Task: estimate the ML-r²SCAN+rVV10 shifted to the HSE06 gap result for Sb(HCl$_{2}$)Cl$_{4}$ (C2/m).
Answer: optical absorption edge at 10 μm⁻¹ (direct transitions only) 3.7 eV

Q: What does ML-r²SCAN+rVV10 shifted to the HSE06 gap give for C$_{6}$H$_{6}$CdIn$_{4}$ (P-1)?
A: The optical absorption edge at 10 μm⁻¹ (direct transitions only) is 2.5 eV.

Task: estimate the ML-r²SCAN+rVV10 shifted to the HSE06 gap result for ScNb$_{2}$Te$_{4}$PSe$_{6}$ (P-1).
Answer: optical absorption edge at 10 μm⁻¹ (direct transitions only) 1.7 eV

Task: estimate the ML-r²SCAN+rVV10 shifted to the HSE06 gap result for C$_{14}$H$_{8}$Ga$_{2}$N$_{6}$O (C2/c).
Answer: optical absorption edge at 10 μm⁻¹ (direct transitions only) 4.1 eV

Task: estimate the ML-r²SCAN shifted to the HSE06 gap result for Ac$_{2}$In(SH)S$_{4}$ (Cmc2$_{1}$).
Answer: optical absorption edge at 10 μm⁻¹ (direct transitions only) 3.7 eV

Q: What does ML-r²SCAN shifted to the HSE06 gap give for Na$_{4}$Au$_{2}$BiP (P2$_{1}$)?
A: The optical absorption edge at 10 μm⁻¹ (direct transitions only) is 1.4 eV.

Q: What does ML-r²SCAN+rVV10 shifted to the HSE06 gap give for K$_{3}$SbSe$_{3}$ (P2$_{1}$3)?
A: The optical absorption edge at 10 μm⁻¹ (direct transitions only) is 3.2 eV.

Task: estimate the ML-r²SCAN+rVV10 shifted to the HSE06 gap result for Tb2LuCu9Te9 (R-3).
Answer: optical absorption edge at 10 μm⁻¹ (direct transitions only) 2.1 eV

Q: What does ML-r²SCAN+rVV10 shifted to the HSE06 gap give for Co$_{8}$Si$_{7}$SnSe$_{24}$ (P2$_{1}$2$_{1}$2$_{1}$)?
A: The optical absorption edge at 10 μm⁻¹ (direct transitions only) is 2.4 eV.

Q: What does ML-r²SCAN+U shifted to the HSE06 gap give for ZnCd$_{4}$O$_{8}$ (C2/m)?
A: The optical absorption edge at 10 μm⁻¹ (direct transitions only) is 3.6 eV.

Task: estimate the ML-r²SCAN shifted to the HSE06 gap result for RbGaSiO$_{4}$ (P31c).
Answer: optical absorption edge at 10 μm⁻¹ (direct transitions only) 7.3 eV

Q: What does ML-r²SCAN shifted to the HSE06 gap give for BaAgMgF$_{7}$ (P2$_{1}$/c)?
A: The optical absorption edge at 10 μm⁻¹ (direct transitions only) is 3.1 eV.

Task: estimate the ML-r²SCAN+rVV10 shifted to the HSE06 gap result for Ba$_{3}$V$_{2}$Se$_{8}$ (R-3m).
Answer: optical absorption edge at 10 μm⁻¹ (direct transitions only) 2.0 eV

Q: What does ML-r²SCAN+rVV10 shifted to the HSE06 gap give for Se$_{4}$H$_{7}$AgP$_{2}$O$_{3}$ (C222$_{1}$)?
A: The optical absorption edge at 10 μm⁻¹ (direct transitions only) is 4.1 eV.

Task: estimate the ML-r²SCAN shifted to the HSE06 gap result for ZnBe$_{3}$Se$_{4}$ (R3m).
Answer: optical absorption edge at 10 μm⁻¹ (direct transitions only) 4.9 eV

Q: What does ML-r²SCAN+U shifted to the HSE06 gap give for BaCrP$_{4}$O$_{12}$ (C2/c)?
A: The optical absorption edge at 10 μm⁻¹ (direct transitions only) is 8.1 eV.